Surrogate-model predictions

{"compound": "SrGa₄(112)/CuScS₂(11-20) interface", "method": "ML-estimated r2SCAN+rVV10", "remark": "this method failed a lab check: work of separation", "work of separation per unit area [J/m^2]": 1.05}
{"compound": "Ru₂B₃(10-12)/ScPd₃(100) interface", "method": "ML-estimated r2SCAN+rVV10", "work of separation per unit area [J/m^2]": 4.06}
{"compound": "TaN(10−11) (ε-TaN structure)/V(110) interface", "method": "ML-estimated r2SCAN+rVV10", "remark": "this method has passed no lab check, and failed one on pairs that react", "interface separation energy [J/m^2]": 4.63}
{"compound": "Cmcm LaRh(001) on F-43m BP(110)", "method": "ML-estimated r2SCAN+rVV10", "remark": "this method failed a lab check: work of separation", "work of separation per unit area [J/m^2]": 2.09}
{"compound": "Ni(110)/RbI(110) interface", "method": "ML-estimated r2SCAN+rVV10", "remark": "this method failed a lab check: work of separation", "work of separation per unit area [J/m^2]": 0.63}
{"compound": "SrNiF₆(10-10)/BaS₃(001) interface", "method": "ML-estimated r2SCAN+rVV10", "work of separation per unit area [J/m^2]": 1.14}
{"compound": "LaGa₂(0001)/TiTc(111) interface", "method": "ML-estimated r2SCAN+rVV10", "work of separation per unit area [J/m^2]": 4.38}
{"compound": "Pd₃Sn(100)/Ir(110) interface", "method": "ML-estimated r2SCAN+rVV10", "work of separation per unit area [J/m^2]": 4.19}
{"compound": "I4/mmm NbPd3(112) on P6/mmm BaAg5(11-21)", "method": "ML-estimated r2SCAN+rVV10", "work of separation per unit area [J/m^2]": 2.47}
{"compound": "Cu(100)/Ir₂Si(100) interface", "method": "ML-estimated r2SCAN+rVV10", "work of separation per unit area [J/m^2]": 3.67}
{"compound": "Ti₉Se₂(100)/FeNi₃(110) interface", "method": "ML-estimated r2SCAN+rVV10", "work of separation per unit area [J/m^2]": 4.99}
{"compound": "TiAl(001)/BAs(110) interface", "method": "ML-estimated r2SCAN+rVV10", "remark": "this method failed a lab check: work of separation", "work of separation per unit area [J/m^2]": 3.84}
{"compound": "MoO₂(−101) (tugarinovite type)/Mg(0001) interface", "method": "ML-estimated r2SCAN+rVV10", "remark": "this method has passed no lab check, and failed one on pairs that react", "interface separation energy [J/m^2]": 2.07}
{"compound": "Nb₂C(100)/Cu₁₅Si₄(100) interface", "method": "ML-estimated r2SCAN+rVV10", "work of separation per unit area [J/m^2]": 3.68}
{"compound": "Sb₂Se₃(100)/InSb(110) interface", "method": "ML-estimated r2SCAN+rVV10", "work of separation per unit area [J/m^2]": 0.24}
{"compound": "Mo₅Si₃(101) (W5Si3 type)/CuAu(101) interface", "method": "ML-estimated r2SCAN+rVV10", "remark": "this method has passed no lab check, and failed one on pairs that react", "interface separation energy [J/m^2]": 3.07}
{"compound": "LuMg(110)/PtSi(101) interface", "method": "ML-estimated r2SCAN+rVV10", "work of separation per unit area [J/m^2]": 3.47}
{"compound": "Ni₂B(112) (CuAl2 type)/Pt(001) interface", "method": "ML-estimated r2SCAN+rVV10", "remark": "this method has passed no lab check, and failed one on pairs that react", "interface separation energy [J/m^2]": 4.27}
{"compound": "Ni₃N(10-11)/RuAl(100) interface", "method": "ML-estimated r2SCAN+rVV10", "work of separation per unit area [J/m^2]": 4.99}
{"compound": "YMg(110)/Sc₂S₃(001) interface", "method": "ML-estimated r2SCAN+rVV10", "remark": "this method failed a lab check: work of separation", "work of separation per unit area [J/m^2]": 1.72}
{"compound": "NiBr₂(0001)/NdN(100) interface", "method": "ML-estimated r2SCAN+rVV10", "work of separation per unit area [J/m^2]": 0.56}
{"compound": "PdCu₃(111)/KF(100) interface", "method": "ML-estimated r2SCAN+rVV10", "remark": "this method failed a lab check: work of separation", "work of separation per unit area [J/m^2]": 0.35}
{"compound": "Ti₃SiC₂(0001)/UO₂F₂(0001) interface", "method": "ML-estimated r2SCAN+rVV10", "remark": "this method failed a lab check: work of separation", "work of separation per unit area [J/m^2]": 2.68}
{"compound": "YScO₃(100)/WS₂(0001) interface", "method": "ML-estimated r2SCAN+rVV10", "work of separation per unit area [J/m^2]": 0.38}